InₓGa₁₋ₓAs (x = 0.625)/Al₀.₃₇₅Ga₀.₆₂₅As₀.₈₁₂₅P₀.₁₂₅Sb₀.₀₆₂₅ heterostructure, strained to Zn₀.₃₇₅Cd₀.₆₂₅Se (001)
functional: ML-HSE06 + SOC
remark: this method failed a lab check
ΔEv (In₀.₆₂₅Ga₀.₃₇₅As relative to Al₀.₃₇₅Ga₀.₆₂₅As₀.₈₁₂₅P₀.₁₂₅Sb₀.₀₆₂₅): -0.01 eV

NiCdO₂ (R3̄m, rhombohedral)
functional: ML-hybrid DFT (HSE06)
optical dielectric constant: 5.08

Li₂Ba₂ThS₅ (C2/m, monoclinic), (101̄) facet
functional: ML-r2SCAN+rVV10
ionization energy: 5.16 eV

In₀.₁₂₅Ga₀.₈₇₅As₀.₂₅Sb₀.₇₅/indium arsenide heterostructure, strained to InP (001)
functional: ML-HSE06 + SOC
remark: this method failed a lab check
ΔEc (InAs relative to In₀.₁₂₅Ga₀.₈₇₅As₀.₂₅Sb₀.₇₅): -0.73 eV

hafnium silicate with a Mo₃Co metal gate, with 2 O/nm² at the interface
functional: ML-DFT (r2SCAN)
remark: a learned potential made the glass; this method failed a lab check
WF_eff: 4.40 eV

SrFe(MnO₃)₂ (P1̄, triclinic)
functional: ML-r2SCAN+U
estimated bandgap energy: 1.06 eV

vanadium(110) on yttrium monosilicide (010) (CrB structure)
functional: ML-r2SCAN+rVV10
remark: this method failed a lab check
ideal work of separation (W_sep): 2.80 J m⁻²

Be3Zn on amorphous Al2O3
functional: ML-DFT (r2SCAN)
remark: a learned potential made the glass; this method failed a lab check
WF_eff: 3.66 eV

KTlO₂ (P6₃/mmc, hexagonal)
functional: ML-DFT (r2SCAN)
optical dielectric constant: 4.61

β-Ga₂O₃(2̄01)–tantalum digermanide interface
functional: ML-r2SCAN with HSE06 band edges
remark: this method failed a lab check
electron barrier height: 0.28 eV

bismuth scandium oxide (R3m, rhombohedral)
functional: ML-DFT (r2SCAN)
static relative permittivity: 19.3

PtIn₂(111) (Fm3̄m)/barium stannate (100) (Pm3̄m) interface
functional: ML-r2SCAN+rVV10
remark: this method failed a lab check
separation work: 1.38 J m⁻²

ordered Cd₀.₅Zn₀.₅GeN₂ (Pc, monoclinic)
functional: ML-DFT (r2SCAN)
lattice contribution to the thermal conductivity at 300 K (directional average, single isotope per element, r2SCAN + BTE): 32.0 W m-1 K-1

ZnS2O7 (C2/c), (20-1) surface
functional: ML-DFT (r2SCAN)
ionization energy: 9.05 eV

MgZrN₂ (P3m1, trigonal)
functional: ML-HSE06 with spin-orbit coupling where it matters, averaged at 300 K, over all directions
average hole effective mass (HSE06): 0.93 mₑ

Nb₃S₄(101̄0) (P6₃/m)/copper gallium diselenide (110) (I4̄2d) interface
functional: ML-r2SCAN+rVV10
remark: this method failed a lab check
separation work: 1.03 J m⁻²

Pb₂OClF(010) (Cmme)/molybdenum disulfide (0001) (P6₃/mmc) interface
functional: ML-r2SCAN+rVV10
remark: this method failed a lab check
separation work: 0.23 J m⁻²

zinc telluride (P6₃mc, hexagonal), Zn vacancy (V_{Zn}) diffusion, ion charge: 2, path: the easiest
functional: ML-r2SCAN on a learned potential's paths
activation energy for migration: 1.20 eV

Ir in Ni at 450 K
functional: ML-DFT (r2SCAN)
free energy change per solute atom on segregation from the bulk to grain boundaries: -0.22 eV

Y₄AlAg₃ (Pmm2, orthorhombic)
functional: ML-DFT (r2SCAN)
estimated bandgap energy: 0.00 eV

potassium tantalate/SrZrₓHf₁₋ₓO₃ (x = 0.5) heterostructure, strained to BaTiO₃ (001)
functional: an ML model of a dielectric-dependent hybrid + SOC
remark: this method failed a lab check
ΔEv (KTaO₃ relative to SrZr₀.₅Hf₀.₅O₃): 0.27 eV

ScRh₂Ge₂ (P4̄2₁m, tetragonal)
functional: ML-DFT (r2SCAN)
modulus of rigidity: 46.3 GPa

GaAs₁₋ₓSbₓ (x = 0.75)/InₓAl₁₋ₓAs (x = 0.8125) heterostructure, strained to ZnSe (001)
functional: ML-HSE06 + SOC
remark: this method failed a lab check
ΔEv (GaAs₀.₂₅Sb₀.₇₅ relative to In₀.₈₁₂₅Al₀.₁₈₇₅As): 0.73 eV

Al₂Si₃O₉ (P6₃/m, hexagonal)
functional: ML-HSE06+D3
estimated bandgap energy: 7.40 eV

Sr₂Cd₃Ga (Cm, monoclinic)
functional: ML-DFT (r2SCAN)
bulk elastic modulus: 38.5 GPa

Li₅U₂Ag₅O₁₂ (C2/m, monoclinic)
functional: ML-hybrid DFT (HSE06)
estimated bandgap energy: 2.03 eV

CuPtPS₂ (Cmc2₁, orthorhombic), T = 300 K
functional: ML-DFT (r2SCAN)
isotopically pure lattice thermal conductivity: 14.9 W m-1 K-1

alumina with a largely disordered Nb₃Zr metal gate, with 7 O/nm² at the interface
functional: ML-DFT (r2SCAN)
remark: a learned potential made the glass
work of adhesion Wad for rigid separation: 2.22 J m⁻²

ScZr₄N (C2/c, monoclinic), (001) facet
functional: ML-DFT (r2SCAN)
surface formation energy: 1.80 J m⁻²

yttrium(101̄0)/monolayer platinum disulfide contact
functional: ML-r2SCAN+rVV10 with HSE06 band edges
remark: this method failed a lab check
electron barrier height: 1.76 eV

a-Zn₀.₆₃Al₀.₁₃In₀.₁₃Si₀.₁₁O₁.₂₄
functional: ML-r2SCAN+rVV10
remark: a learned potential made the glass
mass density (ρ): 5.01 g/cm^3

Ca3Mg3SeS5 (P1), Ca migration by the vacancy mechanism, charge: 2, path: the easiest
functional: ML-HSE06 on a learned potential's paths
activation energy for migration: 1.19 eV